A machine-learned model estimated all of the following values to approximate the stated functional; they are not calculations or measurements. Some random noise has been added.

Entry for the Ru_{B}–Ag_{i} pair in zinc-blende BN: estimated HSE association energy (neutral defects, > 0 is attractive) = 1.7 eV.
Evaluating the binding energy for neutral defects (positive = bound) for the C_N–Na_B complex in h-BN with estimated HSE gives about 1.4 eV.
Based on estimated HSE, the association energy (positive = bound) for neutral pair from neutral constituents for a vacancy of Ga next to Te on O's site in β-Ga2O3 (C2/m) is estimated at 6.4 eV.
The estimated HSE prediction for the binding energy of the complex (neutral defects, energy cost of separating the pair) of Se on O's site next to interstitial S in wurtzite ZnO (P63mc) is about -0.2 eV.
For a pair made of silicon replacing lanthanum and vanadium replacing lanthanum in rhombohedral lanthanum aluminium oxide, the binding energy (positive if they attract) (between neutral defects) expected from estimated HSE is about 2.00 eV.
Estimated binding energy (positive if they attract) (between neutral defects) for Re at the Al position next to Nb in an interstitial position (Re_{Al}–Nbᵢ) in wurtzite AlN (P6₃mc, #186) (estimated HSE): 2.33 eV.
[estimated HSE] The binding energy E_b (positive means attraction) for neutral pair from neutral constituents for the (Cu_Sr + Be_Ti) complex in tetragonal strontium titanium trioxide is 0.5 eV.
With exchange and correlation described by estimated HSE, the Eb for neutral defects (positive if bound) for the titanium–scandium complex (Ti_i–Sc_La) in rhombohedral LaAlO3 is about 3.49 eV.
If estimated HSE is used for As on O's site next to Mn on Si's site in Si2N2O (Cmc21), the resulting binding energy of the complex (neutral pair from neutral constituents, energy released on pairing) is about 2.09 eV.
For C at an interstitial site neighboring a Br substitutional on As in aluminum arsenide (AlAs), the estimated HSE pairing energy (neutral defects, positive if bound) is about 2.6 eV.
Estimated HSE predicts the binding energy (positive if they attract) (between neutral defects) for a Ni_B-S_As pair in cubic boron monoarsenide (F-43m, No. 216) to be 1.12 eV.
Turning to As on O's site next to Ca on Al's site in theta-Al2O3 (C2/m), the estimated HSE complex binding energy (isolated defects minus complex) for neutral defects amounts to about 1.1 eV.
According to estimated HSE, the pair binding energy for neutral defects (positive if bound) for a complex of a substitutional hafnium dopant and a substitutional vanadium dopant in cubic C (carbon) (Fd-3m, No. 227) equals about 2.67 eV.
